Estimates for ideal, clean interfaces

Task: estimate the ML-r²SCAN+rVV10 result for Ta (111) (Im-3m) on top of Hf5Si3 (0001) (P63/mcm).
Answer: work of separation 5.1 J/m²

Q: What does ML-r²SCAN+rVV10 give for YAg (110) (Pm-3m) on top of TaIr3 (100) (Pm-3m)?
A: The work of separation is 4.2 J/m².